Output of a DFT surrogate for possibly hypothetical materials.

Tb2CoMnO6 (space group P2_1/c); ML-r2SCAN+U; bulk modulus B 191 GPa